Values estimated by a neural network for possibly hypothetical materials (not calculations)

Calculations on Ge(NO₃)₂ [Pa3̄] with ML-r²SCAN+U and HSE06 yield a clamped-ion polarisability of 9.5 Å³ per formula unit. With ML-r²SCAN and HSE06, we obtain for SrCrTeO6 [C2] a clamped-ion polarisability of 13.8 Å³ per formula unit. With ML-HSE, we obtain for CoNi(SeO₃)₂ [Cmc2₁] a clamped-ion polarisability of 14.6 Å³ per formula unit. With ML-r²SCAN, we obtain for LaSbO₄ [Cmc2₁] a clamped-ion polarisability of 10.2 Å³ per formula unit. Calculations on ScCrSeO₆ [P3̄1c] with ML-r²SCAN+U and HSE06 yield a clamped-ion polarisability of 11.6 Å³ per formula unit. With ML-HSE, we obtain for Na₂GeO₃ [P2₁/c] a clamped-ion polarisability of 6.37 Å³ per formula unit. With ML-r²SCAN and r²SCAN+rVV10, we obtain for Ba(H2AsO2)2 [C2/c] a clamped-ion polarisability of 14.2 Å³ per formula unit. With ML-r²SCAN+U and HSE06, we obtain for PbInF₄ [I4/mcm] a clamped-ion polarisability of 9.1 Å³ per formula unit. With ML-HSE, we obtain for CaSi6F8 [Imm2] a clamped-ion polarisability of 25.9 Å³ per formula unit. Calculations on Sr(AsF₆)F [P1̄] with ML-r²SCAN yield a clamped-ion polarisability of 7.9 Å³ per formula unit. With ML-HSE, we obtain for Sb₂S₅ [C2/m] a clamped-ion polarisability of 31.1 Å³ per formula unit. Calculations on Ra(HF₂)₂ [Fddd] with ML-HSE yield a clamped-ion polarisability of 6.09 Å³ per formula unit. Calculations on BiNO₃ [R3̄] with ML-r²SCAN+U and HSE06 yield a clamped-ion polarisability of 8.4 Å³ per formula unit. Calculations on NiScCrO₄ [Imma] with ML-r²SCAN+U and HSE06 yield a clamped-ion polarisability of 9.5 Å³ per formula unit. Calculations on Ba₃TeSe₂ [P3̄m1] with ML-HSE yield a clamped-ion polarisability of 31.4 Å³ per formula unit. With ML-r²SCAN and r²SCAN+rVV10, we obtain for Ba₃SeS₂ [P3̄m1] a clamped-ion polarisability of 26.3 Å³ per formula unit. With ML-r²SCAN+U and HSE06, we obtain for K₅Fe₃O₆ [I4̄2d] a clamped-ion polarisability of 25.1 Å³ per formula unit. With ML-r²SCAN+U and HSE06, we obtain for AsP2O6 [C2/c] a clamped-ion polarisability of 11.6 Å³ per formula unit. Calculations on Na9Sc3Ag2TeCl22 [P-1] with ML-HSE yield a clamped-ion polarisability of 71 Å³ per formula unit. Calculations on Mn₂TiS₆ [P3̄m1] with ML-HSE yield a clamped-ion polarisability of 32.3 Å³ per formula unit. With ML-r²SCAN, we obtain for Sr₃(BO₃)₂ [C2/m] a clamped-ion polarisability of 14.1 Å³ per formula unit. Calculations on W₃MoS₈ [P6̄m2] with ML-HSE yield a clamped-ion polarisability of 35.8 Å³ per formula unit. Calculations on CaHgP₂O₇ [P1̄] with ML-r²SCAN yield a clamped-ion polarisability of 13.6 Å³ per formula unit. Calculations on Fr₂Ni₃S₄ [Fmmm] with ML-r²SCAN yield a clamped-ion polarisability of 34.3 Å³ per formula unit. Calculations on BeZn₃In₈Se₁₆ [I4̄] with ML-HSE yield a clamped-ion polarisability of 83 Å³ per formula unit. Calculations on Sr3LaTa3O12 [R3m] with ML-HSE yield a clamped-ion polarisability of 32.0 Å³ per formula unit. Calculations on Th₂S₅ [Pbcn] with ML-r²SCAN yield a clamped-ion polarisability of 26.7 Å³ per formula unit. With ML-HSE, we obtain for Ca₂Mo₃O₈ [P6₃mc] a clamped-ion polarisability of 23.2 Å³ per formula unit. With ML-r²SCAN and HSE06, we obtain for CaCuSn₂Pt₂O₁₀ [P6₃/m] a clamped-ion polarisability of 27.4 Å³ per formula unit. With ML-r²SCAN and HSE06, we obtain for NaCo(IO3)3 [P-1] a clamped-ion polarisability of 23.0 Å³ per formula unit. With ML-r²SCAN and r²SCAN+rVV10, we obtain for CaGa₂Te₂Se₂ [Cccm] a clamped-ion polarisability of 32.3 Å³ per formula unit. Calculations on La₂TiSnO₇ [Imma] with ML-HSE yield a clamped-ion polarisability of 18.6 Å³ per formula unit.